These calculated values have been blurred a little, so none is exact.

Here the energy for Ga-site substitution in the second GaSb atomic layer with respect to the main interfacial site for substitutional Mg on the Ga site at the InAs/GaSb(001) interface (1.33×10¹⁴ per cm²) is given by approximate HSE06 as about -0.03 eV.
We consider Br as an interstitial at the interface of Si0.5Ge0.5 on Si(110) (1.19×10¹⁴ per cm²) (remark: another sort of site lies lower; the alloy is an ordered stand-in), for which the approximate r²SCAN relative energy (Ge site in bulk-like Si₀.₅Ge₀.₅ vs. main interface site) is -0.2 eV.
Property: impurity energy on the Ga sublattice in the first atomic plane of GaN, referenced to the principal interfacial site; system: Al- or Ga-site Zn at the AlN-on-GaN(0001) interface (2.85×10¹⁴ per cm²); approximate HSE06 value: -0.02 eV.
The approximate r²SCAN number for the relative energy when replacing Ge in the 4th Ge atomic layer (main interface site taken as zero) of P in place of Ge at the interface of GaAs on Ge(110) (1.46×10¹⁴ per cm²) is about 0.2 eV.
[approximate r²SCAN] The energy of an interstitial in bulk Si₀.₅Ge₀.₅ relative to the main interface site for interstitial Li at the Si₀.₅Ge₀.₅/Ge(001) interface (1.55×10¹⁴ per cm²) (remark: the alloy is an ordered stand-in) is -0.13 eV.
As for N in place of Si at the interface of GaP on Si(001) (1.69×10¹⁴ per cm²) (remark: another sort of site lies lower), the substitutional impurity energy in the bulk of the silicon, referenced to the principal interfacial site with approximate r²SCAN comes out at about 0.55 eV.
Next is substitutional As on Ge or Si sites at the Si/Si₀.₇₅Ge₀.₂₅(001) heterointerface (1.66×10¹⁴ per cm²) (remark: the alloy is an ordered stand-in), where approximate HSE06 puts the substitutional impurity energy in the bulk of the silicon, referenced to the principal interfacial site at 0.02 eV.
Within approximate r²SCAN, the relative energy (N site in bulk-like AlN vs. main interface site) for substitutional S on the N site at the AlN/GaN(0001) interface (2.85×10¹⁴ per cm²) comes to 0.7 eV.
The approximate r²SCAN ΔE (interstitial in Ge bulk minus main interface site) for O as an interstitial at the interface of GaAs on Ge(001) (1.55×10¹⁴ per cm²) (remark: a nearly equal site gives another shift) is 0.09 eV.
In this work, the energy of the substitutional solute in the first atomic layer on the Ge side, relative to the primary interface site for Te in place of Ge or Si at the interface of Ge on Si0.25Ge0.75(001) (1.59×10¹⁴ per cm²) (remark: the alloy is an ordered stand-in) at the approximate r²SCAN level is about 0.1 eV.
The table lists the approximate r²SCAN energy of an interstitial at the interface relative to the main interface site for interstitial F at the AlN/GaN(0001) interface (2.85×10¹⁴ per cm²) as 0.04 eV.
Method: approximate HSE06; property: impurity energy on the As sublattice in the first atomic plane of Al₀.₂₅Ga₀.₇₅As, referenced to the principal interfacial site; structure: substitutional C on the As site at the Al₀.₂₅Ga₀.₇₅As/GaAs(001) interface (1.56×10¹⁴ per cm²); value: about 0.05 eV.
We report the approximate HSE06 impurity energy on the In sublattice in the first atomic plane of InP, referenced to the principal interfacial site for Fe in place of Al or In at the interface of In0.5Al0.5As on InP(001) (1.43×10¹⁴ per cm²) as 0.06 eV.
Based on approximate HSE06, the energy of the substitutional solute in the first atomic layer on the Ge side, relative to the primary interface site for Ge on (110) Si with Tl substitution for either Ge or Si at the interface (1.59×10¹⁴ per cm²) is estimated at about 0.03 eV.
With exchange and correlation described by approximate r²SCAN, the impurity energy on the As sublattice in the first atomic plane of GaAs, referenced to the principal interfacial site for As- or P-site C at the In₀.₅Ga₀.₅P-on-GaAs(001) interface (1.56×10¹⁴ per cm²) is about 0.00 eV.
Note that the approximate r²SCAN relative energy ΔE at the substitutional As site in the third atomic layer of GaAs (main interface site taken as zero) for substitutional Sb on the As site at the AlAs/GaAs(001) interface (1.56×10¹⁴ per cm²) is 0.02 eV.
The energy at the substitutional site in the sixth Si atomic layer relative to the main interface site that approximate r²SCAN assigns to As_Ge or As_Si at the Si₀.₅Ge₀.₅/Si(001) interface (1.69×10¹⁴ per cm²) (remark: the alloy is an ordered stand-in) is about -0.03 eV.
The approximate r²SCAN value of the substitutional impurity energy in the bulk of the germanium, referenced to the principal interfacial site for substitutional Ga on Ge or Si sites at the Si₀.₅Ge₀.₅/Ge(001) interface (1.55×10¹⁴ per cm²) (remark: the alloy is an ordered stand-in) is 0.0 eV.
